compound & symmetry & method & remark & top optical phonon [cm-1] \\
\hline
ordered ScSe0.5S0.5 & R3m, no. 160 & ML-r2SCAN & without LO-TO splitting & 332 \\